Crystal & Symmetry & Case & Theory & E$_{surf}$ [J/m2] \\
\hline
MgZn4Al2 & I4/mmm & (103) surface & ML-DFT (r2SCAN) & 0.81 \\
InBiLa$_{2}$O$_{7}$ & Imma & (100) face & ML-DFT (r2SCAN) & 1.24 \\
MnZn$_{3}$Se$_{4}$ & P$\bar{4}$3m & (110) face & ML-DFT (r2SCAN) & 0.44 \\
AlSb & Cmcm & (100) surface & ML-RPBE & 0.17 \\
K$_{2}$Cu$_{3}$S$_{4}$O$_{12}$ & P$\bar{1}$ & (001) face & ML-DFT (r2SCAN) & 0.17 \\
MnN & P$\bar{6}$m2 & (11$\bar{2}$1) face & ML-DFT (r2SCAN) & 1.47 \\
TiSn3Sb5 & Pma2 & (100) surface & ML-r²SCAN+rVV10 & 0.52 \\
Ga$_{2}$Cu$_{5}$S$_{7}$ & C2 & (102) face & ML-DFT (PBEsol) & 0.59 \\